Estimated by a model fitted to DFT

cubic BaSnO3(100) with a cubic CoGa(110) overlayer was studied in ML-estimated r²SCAN+rVV10 (remark: this method failed a lab check: work of separation), where its work per unit area to separate the interface into two free surfaces equals 1.8 J/m^2.

Within ML-estimated r²SCAN+rVV10, CaCu5-type ThIr5(0001) with a cubic MgAg(110) overlayer is found to have a work per unit area to separate the interface into two free surfaces of 3.8 J/m^2.

Within ML-estimated r²SCAN+rVV10, Fm-3m KCl(110) on Fd-3m Ca2Nb2O7(110) is found to have a work per unit area to separate the interface into two free surfaces of 0.4 J/m^2.

RuAl(110) on a Pd2Si(10−11) substrate was studied in ML-estimated r²SCAN+rVV10 (remark: this method has passed no lab check, and failed one on pairs that react), where its reversible work per unit area to separate the interface into two free surfaces equals 3.4 J/m^2.

Within ML-estimated r²SCAN+rVV10, Pm-3m YPt3(110) on Fm-3m PbS(100) (remark: this method failed a lab check: work of separation) is found to have a work per unit area to separate the interface into two free surfaces of 2.1 J/m^2.

Within ML-estimated r²SCAN+rVV10, NaCl-type ThSe(100) with a cubic PtAl(100) overlayer is found to have a work per unit area to separate the interface into two free surfaces of 1.9 J/m^2.

Within ML-estimated r²SCAN+rVV10, Fm-3m NbN(100) on P6/mmm LaGa2(10-12) is found to have a work per unit area to separate the interface into two free surfaces of 1.7 J/m^2.

Within ML-estimated r²SCAN+rVV10, La(001) on NbN(001) (rock salt structure) (remark: this method has passed no lab check, and failed one on pairs that react) is found to have a reversible work per unit area to separate the interface into two free surfaces of 2 J/m^2.

Within ML-estimated r²SCAN+rVV10, tetragonal InGaP2(100) [zincblende (110)] with a tetragonal CuAlS2(101) overlayer is found to have a work per unit area to separate the interface into two free surfaces of 0.9 J/m^2.

Within ML-estimated r²SCAN+rVV10, orthorhombic ScGe(111) with a tetragonal Zr2Ni(110) overlayer is found to have a work per unit area to separate the interface into two free surfaces of 2.6 J/m^2.

Within ML-estimated r²SCAN+rVV10, hexagonal NbN(10-12) with an orthorhombic LaRh(111) overlayer is found to have a work per unit area to separate the interface into two free surfaces of 3.4 J/m^2.

Within ML-estimated r²SCAN+rVV10, I4/mmm WSi2(101) on C2/m Al2O3(100) (remark: this method failed a lab check: work of separation) is found to have a work per unit area to separate the interface into two free surfaces of 0.3 J/m^2.